Learned estimates of DFT results (not simulated directly):

ML-r²SCAN with hybrid band edges run on Al0.8Sn0.2O1.6–4H-SiC interface (remark: a learned potential made the glass; this method failed a lab check) finished: ΔEc (Al0.8Sn0.2O1.6 minus 4H-SiC) = -0.4 eV
ML-r²SCAN with hybrid band edges run on Hf0.6Ga0.4O1.1N0.47–1L-WSe2 interface (remark: a learned potential made the glass; this method failed a lab check) finished: ΔEc (Hf0.6Ga0.4O1.1N0.47 minus WSe2) = 1.0 eV